{"compound": "MnCoIrSi (manganese cobalt iridium silicide)", "space_group": "I4mm", "method": "ML-r²SCAN", "formation energy [eV/atom]": -0.52}
{"compound": "CaIn4SnSe8 (calcium indium tin selenide)", "space_group": "R3m", "method": "ML-r²SCAN+rVV10", "formation energy [eV/atom]": -0.78}
{"compound": "Cs2NbSiPt", "space_group": "F-43m", "method": "ML-r²SCAN", "formation energy [eV/atom]": -0.16}
{"compound": "CsFeBNb2O8(OH)", "space_group": "P2_1/c", "method": "ML-r²SCAN+U", "formation energy [eV/atom]": -2.48}